Surrogate-model predictions

Fe on Al's site next to a vacancy of O in θ-Al2O3 (C2/m) was studied in ML-predicted HSE06, where its pair binding energy (Fe_Al(0) + v_O(0) → Fe_Al–v_O(0)) equals 1.18 eV.
Within surrogate HSE06, a complex of a Na atom occupying a Ga site and substitutional Te on the As sublattice in zinc-blende GaAs is found to have an association energy for Na_Ga(-2) + Te_As(+1) → Na_Ga–Te_As(-1) of 0.86 eV.
Within estimated HSE06, Cu at a Sn site next to K replacing a Sn atom in tetragonal SnO is found to have a binding energy with pair and constituents neutral of 0.78 eV.
Within ML-predicted HSE06, Ba on Zr's site next to Nb on Zr's site in monoclinic ZrO2 is found to have a pair binding energy for a Fermi level at the host's own trapped hole's level of 0 eV.
Within surrogate HSE06, Ga on Zn's site next to Zn on In's site in crystalline InGaZnO4, with Ga and Zn ordered in rows is found to have a binding energy of the neutral pair of 2.78 eV.
Sn on the Hf sublattice next to one Ni atom in place of a host Hf atom in o-HfO2 (Pca21) was studied in ML-predicted HSE06, where its binding energy of the complex formed via Ni_Hf(-3) + Sn_Hf(-2) → Ni_Hf–Sn_Hf(-5) equals -0.32 eV.
A vacancy of Zn next to interstitial Li in wurtzite ZnO was studied in surrogate HSE06, where its pair binding energy for a Fermi level at the conduction band's bottom equals 2.51 eV.
Within ML-predicted HSE06, the Mn_C substitutional defect and Al substituting for C side by side in diamond is found to have a E_B (neutral) of 3.11 eV.
Within ML-predicted HSE06, Hf on La's site next to S on O's site in hexagonal La2O3 is found to have a neutral binding energy of 0.66 eV.
The P_Te-S_Te complex in cubic ZnTe was studied in ML-predicted HSE06, where its binding energy when E_F lies at the conduction band's bottom equals 0.07 eV.
Fe at a site normally held by Si as a nearest neighbour of interstitial F in 4H-SiC (P63mc) was studied in estimated HSE06, where its binding energy (attraction positive) for Fe_Si(-1) + F_i(-1) → Fe_Si–F_i(-2) equals -0.02 eV.
Substitutional Mg on the Sn site and a single In atom replacing Sn on neighbouring sites in rutile SnO2 (P42/mnm) was studied in ML-predicted HSE06, where its binding energy for In_Sn(0) + Mg_Sn(+1) → In_Sn–Mg_Sn(+1) equals 0.95 eV.
Si on O's site next to interstitial Cu in ceria (CeO2) (Fm-3m) was studied in estimated HSE06, where its pair binding energy at total charge +3 equals 0.61 eV.
Within ML-estimated HSE06, a nearest-neighbor pair of a Be_i interstitial and a Se atom occupying an O site in beta-Ga2O3 is found to have an energy gain upon Se_O(+2) + Be_i(+2) → Se_O–Be_i(+4) of -0.96 eV.
The Pt_Si-Cu_i pair in diamond cubic Si was studied in ML-predicted HSE06, where its equilibrium binding energy at the conduction band's bottom equals 1.05 eV.
Ba on the Mg site paired with I substituting for O in rock-salt MgO was studied in surrogate HSE06, where its binding energy for all-neutral constituents equals 0.5 eV.
A nearest-neighbor pair of a Si_O substitution and rhenium replacing a silicon atom in α-quartz SiO2 was studied in surrogate HSE06, where its complex binding energy with E_F at mid-gap equals 3.37 eV.
Within surrogate HSE06, an extra, interstitial C atom next to interstitial H in bulk 2H-MoS2 is found to have an energy gain upon C_i(0) + H_i(-1) → C_i–H_i(-1) of 2.17 eV.
Within estimated HSE06, a Cr_i interstitial beside Be on the In site in cubic InP (F-43m) is found to have a binding energy, neutral complex from neutral partners of 1.76 eV.
Within estimated HSE06, a complex of the Te_O substitutional defect and an interstitial Mn atom at nearest-neighbour separation in bixbyite In2O3 (Ia-3) is found to have an energy released by the reaction Te_O(+2) + Mn_i(+4) → Te_O–Mn_i(+6) of -1.7 eV.
Substitutional B on the In sublattice paired with Sc in place of one Ga atom in In0.5Ga0.5As, with In and Ga in alternate (001) planes (the real alloy is mostly random) was studied in ML-estimated HSE06, where its pair binding energy for a Fermi level at the valence band's top equals 0.17 eV.
An I_O substitution paired with substitutional Mg on the Si sublattice in sinoite (Si2N2O) was studied in ML-HSE06, where its binding energy (positive if they attract) (Fermi level at the conduction band's bottom) equals -0.21 eV.
Se on F's site next to Se on F's site in fluorite CaF2 was studied in ML-predicted HSE06, where its complex binding energy with E_F at mid-gap equals 1.45 eV.
A S substitutional on N next to a vanadium interstitial in AlN was studied in surrogate HSE06, where its binding energy E_b (S_{N}^{•} + vanadium_{i}^{•••} → (S_{N}–vanadium_{i})^{••••}, isolated defects minus complex) equals -1.57 eV.